Estimates, from a fitted model

Columns: ML-estimated electronic dielectric constant; ML-estimated static dielectric constant ε(0); ML-estimated Debye temperature [K]
thallium aluminum gallium sulfide TlAl0.2Ga0.8S2: 6.3, 23, 186
SF2: 2.40, 4.0, 179
manganese molybdenum oxide Mn3MoO6: 5.1, 24, 417
scandium bromide ScBr3: 3.78, 7.3, 165
Pr0.833Nd0.147Sb0.81Te1.21: 16.3, 24, 215
iron gallium oxide Fe2.264Ga0.566O4: 5.3, 17, 573
potassium silver selenide K3AgSe2: 3.47, 6.8, 163
TlAlAs2 [C2/c]: 12.1, 16, 252
holmium manganese sulfide HoMnS3: 8.5, 18, 308
RbV2.3P0.7Se2O12: 4.07, 15, 338
tin magnesium tantalum oxide Sn3MgTa2O9: 5.0, 32, 309
strontium manganese rhenium oxide Sr2MnReO6: 7.7, 21, 398
SbF5: 2.03, 4.9, 234
Ba3NiSnI4: 6.6, 13, 142
SrNdInSe4: 6.5, 15, 210
Ba2CaLa4O11Sn: 4.13, 25, 382
B5.4Ga0.6P: 7.4, 9, 1031
Zn2GeSiP4: 9.5, 12, 444
lutetium bromide LuBr3: 3.45, 6.7, 136
lead zirconium titanium oxide PbZr0.45Ti0.55O3: 5.8, 340, 302
holmium titanium oxide HoTiO3: 4.32, 15, 459
Li4RbNbO5: 3.31, 12, 477
Rb3HfF7: 1.99, 6.7, 229
MnBi0.09Sb1.91S4: 10.0, 34, 196
lithium aluminum cobalt oxide LiAl0.43Co0.57O2: 4.24, 11, 710
strontium calcium cadmium telluride Sr3CaCdTe5: 6.5, 13, 192
IF3 [P-1]: 2.93, 5.2, 174
DyTiI3Br4: 4.70, 9, 122
ZnCu2SnSe3.37S0.63: 8.7, 13, 254
Si2Sn: 13.9, 14, 387
titanium niobium bromide Ti0.98Nb0.02Br3: 4.24, 6.8, 151
molybdenum cobalt telluride Mo0.87Co0.13Te2: 17.9, 19, 189